- Si3Ge covered by a-Ga0.7Ta0.3O1.8: ML-r²SCAN with hybrid band edges (remark: a learned potential made the glass; this method failed a lab check) E_c(Ga0.7Ta0.3O1.8) - E_c(Si3Ge) 0.6 eV
- monoclinic Br2ClKMg (001) (P2_1/m): ML-r²SCAN+rVV10 surface energy γ 0.2 J m⁻²
- TiTe2 (P63/mmc): ML-HSE06+D3 predicted E_gap 0.0 eV
- cubic Pd (Pm-3n), dilute limit of Ti doping: ML-r²SCAN impurity solution energy relative to its pure element -3.2 eV
- SrIr2Al3 (Cmcm): ML-r²SCAN plasma energy 3.5 eV
- orthorhombic In11N12Y (110) (Pmc2_1): ML-r²SCAN+rVV10 surface energy γ 1.6 J m⁻²
- amorphous Zr55Ti40La5 oxide: ML-r²SCAN+rVV10 (remark: a learned potential made the glass) Young's modulus 129 GPa
- CdHg3Se4 (P-4m2), Cd and Hg on each other's sites, charge: 0: ML-r²SCAN+rVV10 total energy change on exchanging the positions of two nearby atoms -0.1 eV
- monoclinic Na5O5U (C2/m): ML-r²SCAN+U effective mass of electrons 0.9 m₀
- W (Im-3m), dilute Y solute: ML-r²SCAN impurity solution energy relative to its pure element 2.5 eV
- rhombohedral CoGeMgNiS4 (R3m): ML-r²SCAN+rVV10 predicted E_gap 0.1 eV
- hexagonal Br3InO9 (P6_3): ML-r²SCAN (remark: without LO-TO splitting) maximum zone-center phonon frequency (no LO-TO splitting) 890 cm-1
- monoclinic BaO6Sr2W (P2_1/c): ML-r²SCAN bulk elastic modulus 102 GPa
- Na2SrZnAs2 (I41/a): ML-r²SCAN α_V/3 at 300 K 22 10⁻⁶/K
- amorphous Ge41Te59: ML-r²SCAN+D3 (remark: a learned potential made the glass) predicted E_g (without band tails) 0.9 eV
- monoclinic Ba15Nb7O45TiY7 (P2_1/c), fluorine substituting for oxygen (F(O)): ML-r²SCAN with HSE06 band edges (remark: further charges may be stable) (0/+) charge transition level above the VBM 3.9 eV
- monoclinic AuBa4Mg (Cm): ML-r²SCAN plasma energy 1.6 eV
- monoclinic BiLiNaSbSe4 (P2/m): ML-r²SCAN+rVV10 effective mass of electrons 0.24 m₀
- cubic AgGaY (P2_13): ML-r²SCAN plasma energy 2.3 eV
- cubic C6CoMn22 (Fm-3m): ML-r²SCAN heat of formation 0.0 eV/atom
- tetragonal Cd3O5Ti (101) (P4/nmm): ML-r²SCAN E_vac − E_VBM 6.0 eV
- orthorhombic NpO5RbSr2 (Immm): ML-HSE predicted E_gap 3.1 eV
- tetragonal CdGeP2 (I-42d), indium substituting for germanium (In(Ge)): ML-r²SCAN with HSE06 band edges (remark: further charges may be stable) (-/0) charge transition level above the VBM 0.0 eV
- Ba4As2IBr (P2/m): ML-r²SCAN+rVV10 predicted E_gap 1.3 eV
- In3Sc5O12 (Ia-3d): ML-r²SCAN, quasi-harmonic to first order α_V/3 at 300 K (r2SCAN) 8 10⁻⁶/K
- monoclinic Hf6N3Zn (30-1) (P2_1/m): ML-r²SCAN workfunction 4.0 eV
- rhombohedral As8Ba3GaLa7P14 (R-3): ML-r²SCAN r2SCAN-BTE orientationally averaged lattice thermal conductivity at 300 K in the isotopically pure limit 1.2 W/mK
- rhombohedral Ir3Sc4Si (R-3m): ML-r²SCAN plasma energy 3.8 eV
- monoclinic CdGeNP (Cc), phosphorus vacancy (V(P)): ML-HSE (remark: further charges may be stable) (0/+) charge transition level above the VBM 0.8 eV
- hexagonal Cu5Ge3 (21-30) (P6_3/mcm): ML-GGA-PBEsol workfunction 4.7 eV
- rhombohedral MgNiO5Sm2 (R-3c), evaluated at temperature T = 300 K: ML-r²SCAN+U κ_lat without phonon-isotope scattering 2.9 W/mK
- orthorhombic Ba4Ca8Pb7Rb12Sn (Amm2): ML-HSE predicted E_gap 0.3 eV